Machine-learning estimates, not calculations

When the O_i-F_O complex in corundum (Al2O3) is calculated with ML-estimated HSE06, the binding energy (positive if they attract) (Fermi level at the valence band's top) is -0.31 eV.